This document contains no calculations or measurements, only machine-learned estimates of what each named method would give. Some random noise has been added.

Question: For the Pt_Si–Te_N pair in β-silicon nitride, what is the binding energy E_b (neutral defects, energy cost of separating the pair) in ML-predicted HSE06 hybrid DFT? Answer: 6.3 eV.
Next is interstitial Au next to a substitutional Pd impurity at the In site in CuAu-type InGaAs2 (an ordered alloy), where ML-predicted HSE06 hybrid DFT puts the binding energy of the complex (positive if bound) for neutral pair from neutral constituents at 0.78 eV.
ML-predicted HSE06 hybrid DFT | Sr on Hf's site next to interstitial H in HfSiO4 (I41/amd) | association energy (neutral pair from neutral constituents, positive = bound) | 5.94 eV
What does ML-predicted HSE06 hybrid DFT give for the E_b (neutral pair from neutral constituents, energy released on pairing) of Br on C's site next to F on C's site in 4H-SiC (P63mc)? 2.5 eV.
Our ML-predicted HSE06 hybrid DFT estimate of the association energy (neutral pair from neutral constituents, > 0 is attractive) for Ta on Al's site next to interstitial Fe in α-Al2O3 (R-3c) is 0.5 eV.
The ML-predicted HSE06 hybrid DFT prediction for the E_bind (positive means attraction) for neutral defects of Au on Hf's site next to In on Si's site in HfSiO4 (I41/amd) is about 0.4 eV.
The predicted association energy (neutral pair from neutral constituents, positive if bound) for a complex of interstitial zinc and interstitial silver in cubic Cu$_{2}$O (Pn-3m, no. 224), using ML-predicted HSE06 hybrid DFT, is 2.0 eV.
The binding energy (positive if they attract) (between neutral defects) for fluorine on the oxygen site adjacent to phosphorus on the oxygen site in C-type yttrium oxide, according to ML-predicted HSE06 hybrid DFT, is 3.7 eV.
Q: What is the ML-predicted HSE06 hybrid DFT E_bind (neutral defects, positive means attraction) for carbon substituting for oxygen adjacent to magnesium substituting for hafnium (C_O–Mg_Hf) in zircon-type hafnium silicate? A: 2.96 eV.
Applied to a Pd–F defect pair (Pd(i)–F(i)) in c-boron nitride, ML-predicted HSE06 hybrid DFT gives the complex binding energy for neutral defects (energy released on pairing) as 4.77 eV.
The table lists the ML-predicted HSE06 hybrid DFT E_bind (neutral pair from neutral constituents, positive means attraction) for the vacancy–Cu complex (V_S–Cu_Mo) in 2H-MoS₂ (P6₃/mmc) as about 2.3 eV.
If ML-predicted HSE06 hybrid DFT is used for a vacancy of Sn next to Re on Sn's site in rutile SnO2 (P42/mnm), the resulting Eb (> 0 is attractive) for neutral pair from neutral constituents is 3.8 eV.
The ML-predicted HSE06 hybrid DFT prediction for the binding energy (positive if they attract) (between neutral defects) of a vacancy of Cd next to Ta on Cd's site in zinc-blende CdTe (F-43m) is 2.03 eV.
ML-predicted HSE06 hybrid DFT predicts the binding energy of the complex for neutral pair from neutral constituents (isolated defects minus complex) for tantalum replacing cadmium neighboring fluorine replacing tellurium in zinc-blende CdTe (F-43m) to be about 0.51 eV.
Note on a pair made of an O interstitial and As substituting for Sr (O_i–As_Sr) in antiferrodistortive strontium titanate: binding energy (positive if they attract) (between neutral defects) with ML-predicted HSE06 hybrid DFT is about 2.88 eV.
